ML estimates for real and hypothetical materials (not calculations)

ML-r2SCAN+rVV10 and r2SCAN run on monoclinic Bi₂S₃ (C2/m) finished: mean longitudinal optical phonon energy = 26 meV
ML-r²SCAN run on Cu2CaAlS4 (I-4) finished: mean longitudinal optical phonon energy = 33 meV
ML-r2SCAN+rVV10 and r2SCAN run on Rb2P3 (Fddd) finished: mean longitudinal optical phonon energy = 17 meV
ML-r2SCAN+rVV10 and r2SCAN run on Li2PtF6 (R-3) finished: mean longitudinal optical phonon energy = 60 meV
ML-r²SCAN run on rhombohedral InO₆Pb₂Ta (R3) finished: mean longitudinal optical phonon energy = 56 meV
ML-r²SCAN run on tetragonal FeRuSb₂Ti₂ (I4̄2d) finished: mean longitudinal optical phonon energy = 38 meV
ML-r2SCAN+rVV10 and r2SCAN run on NbZn6In2Se10Br4 (I4/mcm) finished: mean longitudinal optical phonon energy = 19 meV
ML-r2SCAN+rVV10 and r2SCAN run on orthorhombic As₃Cu₃F₂₁Na₂Pt (Pmc2₁) finished: mean longitudinal optical phonon energy = 41 meV